Estimates, from a fitted model

Columns: ML-estimated volume per atom [Å³]; ML-estimated highest phonon frequency [cm-1]; ML-estimated heat conductivity [W/(m K)]; ML-estimated Debye temperature [kelvins]
CeTlF5 15.8 496 1.18 222
Ba5As5Br3 33 219 0.83 192
Ru2CdP2O10 12.0 1141 3.30 432
K2LiFeF6 13.2 552 2.62 401
EuSb9Co2 (P6/mmm, hexagonal) 24 237 3.15 250
K2InGe4HO11 14.2 1307 2.02 371
Cs2RuF6 19.2 606 1.00 174
ClCuF5H5IN2 (P21/c, monoclinic) 12.7 2664 0.89 214